crystal, space group, case, functional, remark, result
"amorphous chromium-zirconium-phosphorus (25 at.% Cr, 5 at.% Zr and 70 at.% P)", -, -, ML-r2SCAN, a learned potential made the glass, energy of formation from the elements -0.23 eV atom⁻¹
gallium phosphide/Al0.375Ga0.625As0.625P0.375 heterostructure on GaAs0.0625P0.9375(001), -, -, ML-HSE06 + SOC, this method failed a lab check, barrier height for electrons going from GaP to Al0.375Ga0.625As0.625P0.375 -0.18 eV
InAs0.5P0.5/Al0.3125Ga0.6875As0.4375Sb0.5625 heterostructure on InP(110), -, -, ML-HSE06 + SOC, this method failed a lab check, barrier height for holes going from InAs0.5P0.5 to Al0.3125Ga0.6875As0.4375Sb0.5625 -0.42 eV
calcium tungstate (001) with a niobium (110) overlayer, -, -, ML-r2SCAN+rVV10 with HSE06 band edges, this method failed a lab check, electron Schottky barrier 0.89 eV
triclinic Y4C4Se (001) surface, P-1, -, ML-r2SCAN+rVV10, -, electron work function 3.53 eV
ThMg2CN4, P21/m, -, ML-r2SCAN, -, hole effective mass mp* 1.27 m₀
Rh, C2/m, dilute Te solute, ML-r2SCAN+rVV10, -, heat of solution with respect to the pure elemental solute 0.44 eV
orthorhombic Ba3Ag2Al9, Immm, -, ML-r2SCAN, -, ΔHf -0.22 eV atom⁻¹
hexagonal lanthanum metal (La), P6_3/mmc, isolated Pd solute atom, ML-r2SCAN, -, heat of solution with respect to the pure elemental solute -0.85 eV
monoclinic FePt3Sb8, P2/m, -, ML-r2SCAN, -, resistivity ρ at 300 K 26.3 micro-ohm cm
chalcopyrite MgSnSb2, -, Sn antisite on the Sb site, ML-DD-RSH-CAM, further charges may be stable, (0/−) acceptor level above the valence band 0.49 eV
amorphous gallium-sulfur (49 at.% Ga and 51 at.% S), -, -, ML-r2SCAN+D3, a learned potential made the glass, form. energy -0.80 eV atom⁻¹
amorphous As23W4Se43S30, -, -, ML-r2SCAN+rVV10, a learned potential made the glass, energy of formation from the elements -0.04 eV atom⁻¹
trigonal Si9GeSb8Te9As10, P3m1, at 300 kelvin, ML-r2SCAN, -, phonon thermal conductivity of the isotopically pure crystal 3.6 W m⁻¹ K⁻¹
tetragonal Nb4V2Zn3C3 (110) surface, P4/nmm, -, ML-RPBE, -, RPBE adsorption energy of CO -2.24 eV
orthorhombic Sr4MgMn2C6, Fddd, -, ML-r2SCAN, without LO-TO splitting, highest-frequency Γ mode without LO–TO splitting 1086 cm^-1
orthorhombic MgCr2O6 (031) surface, Amm2, from the bulk band edges, ML-HSE06, -, ionization potential 8.31 eV
monoclinic K2NiP4O12, Cc, -, ML-r2SCAN+U, -, hole effective mass mp* 14.2 m₀
amorphous Si45Zn35Ba10Ga10 oxide, -, -, ML-r2SCAN+rVV10, a learned potential made the glass, E-modulus 67 GPa
monoclinic ZrScCr12B6, Cm, -, ML-r2SCAN, -, bare plasma frequency ωpl 2.40 eV
"nickel antimonide contact on silicon (001), with segregated W", -, -, ML-r2SCAN with HSE06 band edges, this method failed a lab check, electron Schottky barrier 0.55 eV
tetragonal PdGeTe2, I-42d, -, ML-r2SCAN, -, ΔHf -0.15 eV atom⁻¹
hexagonal Sc3Au3Ge2Al, P-62m, -, ML-r2SCAN, -, rigidity modulus 59 GPa
orthorhombic Hf2InN, Amm2, -, ML-PBEsol, -, B0 148 GPa
tetragonal Mn8GaCo13Sb8As, I-4m2, -, ML-r2SCAN, -, bare plasma frequency ωpl 3.47 eV
orthorhombic Be2Al3As3Te2, Imm2, -, ML-PBEsol, -, B0 65 GPa
monoclinic In8SeCl2O5F4, P2_1, -, ML-r2SCAN+rVV10, -, B0 45.5 GPa
monoclinic K2Li2PuS4, C2/m, -, ML-r2SCAN, -, effective mass of electrons 10.6 m₀
tetragonal ZrPd2Bi, P4/mmm, -, ML-r2SCAN, -, rigidity modulus 29.0 GPa
rhombohedral Zn2InS4, R-3m, -, ML-r2SCAN, -, resistivity ρ at 300 K 79 micro-ohm cm
monoclinic Zn2TeSe, Cm, "O substituting for Se, at the defect's most favorable μ limit", ML-r2SCAN+rVV10 with HSE06 band edges, further charges may be stable, E_form (EF at midgap) 1.14 eV
K(110) on C(110) (diamond structure), -, -, ML-r2SCAN+rVV10, this method failed a lab check, work of separation 1.47 J m⁻²